Properties predicted by machine learning for known or invented materials (not calculations).

## YLi₃F₆ [Pna2₁], lithium vacancy (V(Li))
ML-HSE06 results
remark: further charges may be stable
(−1/0) CTL above the VBM: 1.59 eV

## CdLu₄Ca₄O₁₁ [C2], interstitial oxygen (Oᵢ)
ML-HSE06 results
remark: further charges may be stable
(−1/0) CTL above the VBM: 2.39 eV

## MgP₂ [P4₃2₁2], substitutional germanium on the phosphorus site (Ge(P))
ML-r²SCAN with HSE06 band edges results
remark: further charges may be stable
(−1/0) CTL above the VBM: 1.18 eV

## BiGaTeO6 [P312], C on Bi's site
ML-DD-RSH-CAM results
remark: further charges may be stable
(−1/0) CTL above the VBM: 2.77 eV